Values estimated by a neural network for possibly hypothetical materials (not first-principles results).

The As–S antisite pair in AsS2 [#5] (charge: 0) was studied in ML-r2SCAN+rVV10, where its formation energy of a close antisite pair equals 1.33 eV. The Co–Nb antisite pair in Nb2CoSr3O9 [#2] (charge: 0) was studied in ML-r2SCAN+U, where its formation energy of a close antisite pair equals 1.22 eV. The Y–Lu antisite pair in Y13Lu3O24 [#1] (charge: 0) was studied in ML-r2SCAN meta-GGA, where its formation energy of a close antisite pair equals -0.14 eV. Within ML-r2SCAN+rVV10, Be and Mg on each other's sites in MgBe3Te4 [I-42m] (charge: 0) is found to have a formation energy of a close antisite pair of -0.13 eV.